Learned estimates of DFT results for materials that may not exist (not first-principles results).

According to ML-r2SCAN meta-GGA, BaPtAl (P63/mmc) has a shear modulus of elasticity of 13.4 GPa.

According to ML-r2SCAN meta-GGA, Mg3Zn (Pm-3n) has a shear modulus of elasticity of 26.3 GPa.